Output of a DFT surrogate for real and hypothetical materials (not simulated directly)

MnFeP (space group Pnma) / ML-r2SCAN (remark: without LO-TO splitting) / highest-frequency Γ mode without LO–TO splitting 437 cm-1
Be$_2$Cs$_3$F$_8$ (space group R$\bar{3}$m) / ML-r2SCAN (remark: without LO-TO splitting) / highest-frequency Γ mode without LO–TO splitting 767 cm-1
InAsS$_3$ (space group Pnma) / ML-r²SCAN+rVV10 (remark: without LO-TO splitting) / highest-frequency Γ mode without LO–TO splitting 354 cm-1
NbMgO$_3$ (space group P$\bar{3}$c1) / ML-r2SCAN (remark: without LO-TO splitting) / highest-frequency Γ mode without LO–TO splitting 713 cm-1
PtMnBa$_2$Se$_5$ (space group Cmc2$_1$) / ML-r²SCAN+rVV10 (remark: without LO-TO splitting) / highest-frequency Γ mode without LO–TO splitting 263 cm-1
Rb$_2$Se$_5$ (space group Cmcm) / ML-r²SCAN+rVV10 (remark: without LO-TO splitting) / highest-frequency Γ mode without LO–TO splitting 264 cm-1
ordered Mg$_{0.5}$Hg$_{0.5}$Sb (space group P2$_1$/c) / ML-HSEsol (remark: without LO-TO splitting) / highest-frequency Γ mode without LO–TO splitting 226 cm-1
NiMnK$_2$Sb$_2$ (space group P4/nmm) / ML-r2SCAN (remark: without LO-TO splitting) / highest-frequency Γ mode without LO–TO splitting 218 cm-1
TcCu$_2$I$_6$ (space group P$\bar{1}$) / ML-r²SCANh (remark: without LO-TO splitting) / highest-frequency Γ mode without LO–TO splitting 228 cm-1
Mn7SnGe2O15 (space group R-3) / ML-r²SCAN+U (remark: without LO-TO splitting) / highest-frequency Γ mode without LO–TO splitting 719 cm-1
MgPd5Pt2 (space group Pbam) / ML-r2SCAN (remark: without LO-TO splitting) / highest-frequency Γ mode without LO–TO splitting 253 cm-1
AlCuP$_2$S$_6$ (space group P2$_1$) / ML-r²SCAN+rVV10 (remark: without LO-TO splitting) / highest-frequency Γ mode without LO–TO splitting 605 cm-1
Ba3NbAs3O (space group Pnma) / ML-r²SCAN+rVV10 (remark: without LO-TO splitting) / highest-frequency Γ mode without LO–TO splitting 680 cm-1
Mg$_3$SiSn$_3$HgAs$_2$P$_6$ (space group Ibam) / ML-r²SCANh (remark: without LO-TO splitting) / highest-frequency Γ mode without LO–TO splitting 449 cm-1
V$_2$NaO$_4$ (space group C2/c) / ML-r2SCAN (remark: without LO-TO splitting) / highest-frequency Γ mode without LO–TO splitting 691 cm-1
V$_3$Ge$_8$BIr$_3$Rh$_4$ (space group Cmmm) / ML-r2SCAN (remark: without LO-TO splitting) / highest-frequency Γ mode without LO–TO splitting 550 cm-1
CdLiFrTe$_2$ (space group I$\bar{4}$m2) / ML-r²SCAN+rVV10 (remark: without LO-TO splitting) / highest-frequency Γ mode without LO–TO splitting 305 cm-1
LaYWO6 (space group P312) / ML-r2SCAN (remark: without LO-TO splitting) / highest-frequency Γ mode without LO–TO splitting 777 cm-1
Cs2TiI4Cl2O18 (space group Fmm2) / ML-r2SCAN (remark: without LO-TO splitting) / highest-frequency Γ mode without LO–TO splitting 1047 cm-1
TaGaSr$_2$O$_6$ (space group C2/m) / ML-r2SCAN (remark: without LO-TO splitting) / highest-frequency Γ mode without LO–TO splitting 857 cm-1
α-hexacelsian (Al$_2$BaSi$_2$O$_8$) / ML-r2SCAN (remark: without LO-TO splitting) / highest-frequency Γ mode without LO–TO splitting 1158 cm-1
SnCu$_2$Mg$_8$O$_{12}$ (space group P2/c) / ML-r2SCAN (remark: without LO-TO splitting) / highest-frequency Γ mode without LO–TO splitting 639 cm-1
ZnBeSe2 (space group Pna21) / ML-r2SCAN (remark: without LO-TO splitting) / highest-frequency Γ mode without LO–TO splitting 515 cm-1
SiBI$_7$ (space group R3) / ML-r2SCAN (remark: without LO-TO splitting) / highest-frequency Γ mode without LO–TO splitting 551 cm-1
LiMg4RhF12 (space group I41md) / ML-r2SCAN (remark: without LO-TO splitting) / highest-frequency Γ mode without LO–TO splitting 618 cm-1
Ti$_2$CaF$_{10}$ (space group C2/c) / ML-r2SCAN (remark: without LO-TO splitting) / highest-frequency Γ mode without LO–TO splitting 712 cm-1
Sm2CoO4 (space group I4/mmm) / ML-r²SCAN+U (remark: without LO-TO splitting) / highest-frequency Γ mode without LO–TO splitting 673 cm-1
LiB$_3$O$_5$ (space group Pna2$_1$) / ML-r2SCAN (remark: without LO-TO splitting) / highest-frequency Γ mode without LO–TO splitting 1550 cm-1
SnZr$_3$O$_8$ (space group C2/m) / ML-r2SCAN (remark: without LO-TO splitting) / highest-frequency Γ mode without LO–TO splitting 749 cm-1
TiNa$_2$O$_3$ (space group Cc) / ML-r²SCANh (remark: without LO-TO splitting) / highest-frequency Γ mode without LO–TO splitting 805 cm-1
Ca3In2GaF18 (space group Cc) / ML-r2SCAN (remark: without LO-TO splitting) / highest-frequency Γ mode without LO–TO splitting 612 cm-1
Rb$_7$CsSbAs$_7$ (space group C2/c) / ML-HSEsol (remark: without LO-TO splitting) / highest-frequency Γ mode without LO–TO splitting 275 cm-1